Task: estimate the ML-r²SCAN+rVV10 with HSE06 band edges result for C49 ZrSi2(021) on an orthorhombic As2O5(101) substrate (remark: this method failed a lab check).
Answer: Schottky barrier height for electrons 0.14 eV